{"formula": "HfNa2Se2S", "sg": "C2/m", "xc": "ML-DD-r2SCANH", "excess of the least direct gap over the band gap by DD-r2SCANH [eV]": 0.294}
{"formula": "NbBiO4", "sg": "C2/c", "xc": "ML-DD-r2SCANH with spin-orbit coupling", "excess of the least direct gap over the band gap by DD-r2SCANH [eV]": 0.085}
{"formula": "Sr3MgO4", "sg": "Cmmm", "xc": "ML-DD-r2SCANH with spin-orbit coupling", "excess of the least direct gap over the band gap by DD-r2SCANH [eV]": 0.024}
{"formula": "HfMgSi3O9", "sg": "Pmn21", "xc": "ML-DD-r2SCANH with spin-orbit coupling", "excess of the least direct gap over the band gap by DD-r2SCANH [eV]": 0.030}
{"formula": "W4CuZr4O21", "sg": "P312", "xc": "ML-DD-r2SCANH with spin-orbit coupling", "excess of the least direct gap over the band gap by DD-r2SCANH [eV]": 0.056}
{"formula": "ScZnTlS3", "sg": "Cmcm", "xc": "ML-DD-r2SCANH with spin-orbit coupling", "excess of the least direct gap over the band gap by DD-r2SCANH [eV]": 0.179}
{"formula": "SnSrRbSbO6", "sg": "F-43m", "xc": "ML-DD-r2SCANH with spin-orbit coupling", "excess of the least direct gap over the band gap by DD-r2SCANH [eV]": 0.012}
{"formula": "In2Ca3Ge3O12", "sg": "Ia-3d", "xc": "ML-DD-r2SCANH with spin-orbit coupling", "excess of the least direct gap over the band gap by DD-r2SCANH [eV]": 0.000}
{"formula": "BaAsF10B", "sg": "Pnma", "xc": "ML-DD-r2SCANH with spin-orbit coupling", "excess of the least direct gap over the band gap by DD-r2SCANH [eV]": 0.000}
{"formula": "AlBa2HP4O14", "sg": "P-1", "xc": "ML-DD-r2SCANH with spin-orbit coupling", "excess of the least direct gap over the band gap by DD-r2SCANH [eV]": 0.081}
{"formula": "RbBaSNbO6", "sg": "P63mc", "xc": "ML-DD-r2SCANH with spin-orbit coupling", "excess of the least direct gap over the band gap by DD-r2SCANH [eV]": 0.019}
{"formula": "Sr3Ge4Se6", "sg": "P21/m", "xc": "ML-DD-r2SCANH with spin-orbit coupling", "excess of the least direct gap over the band gap by DD-r2SCANH [eV]": 0.030}
{"formula": "BeSr2GeP4S14", "sg": "Pna21", "xc": "ML-DD-r2SCANH with spin-orbit coupling", "excess of the least direct gap over the band gap by DD-r2SCANH [eV]": 0.019}
{"formula": "YScB2O6", "sg": "Cmc21", "xc": "ML-DD-r2SCANH with spin-orbit coupling", "excess of the least direct gap over the band gap by DD-r2SCANH [eV]": 0.064}
{"formula": "Bi3Eu2SrNa3", "sg": "Amm2", "xc": "ML-DD-r2SCANH with spin-orbit coupling", "excess of the least direct gap over the band gap by DD-r2SCANH [eV]": 0.024}
{"formula": "VCa2O4Cl", "sg": "Pbcm", "xc": "ML-DD-r2SCANH", "excess of the least direct gap over the band gap by DD-r2SCANH [eV]": 0.009}
{"formula": "Sn5Sr2Ag2O13", "sg": "P-1", "xc": "ML-DD-r2SCANH", "excess of the least direct gap over the band gap by DD-r2SCANH [eV]": 0.058}
{"formula": "PtNiZnMgS4", "sg": "Pmm2", "xc": "ML-DD-r2SCANH with spin-orbit coupling", "excess of the least direct gap over the band gap by DD-r2SCANH [eV]": 0.087}
{"formula": "SrBe2As2", "sg": "P-3m1", "xc": "ML-DD-r2SCANH with spin-orbit coupling", "excess of the least direct gap over the band gap by DD-r2SCANH [eV]": 0.792}
{"formula": "Ga5AgO8", "sg": "F-43m", "xc": "ML-DD-r2SCANH with spin-orbit coupling", "excess of the least direct gap over the band gap by DD-r2SCANH [eV]": 0.098}
{"formula": "NbYO4", "sg": "P21/c", "xc": "ML-DD-r2SCANH with spin-orbit coupling", "excess of the least direct gap over the band gap by DD-r2SCANH [eV]": 0.032}
{"formula": "Cs3K3Ca2Cd2Ga6O16", "sg": "I-4", "xc": "ML-DD-r2SCANH with spin-orbit coupling", "excess of the least direct gap over the band gap by DD-r2SCANH [eV]": 0.010}
{"formula": "GaSCl", "sg": "Pnma", "xc": "ML-DD-r2SCANH with spin-orbit coupling", "excess of the least direct gap over the band gap by DD-r2SCANH [eV]": 0.012}
{"formula": "Zr3PbBa4O12", "sg": "Im-3m", "xc": "ML-DD-r2SCANH with spin-orbit coupling", "excess of the least direct gap over the band gap by DD-r2SCANH [eV]": 0.116}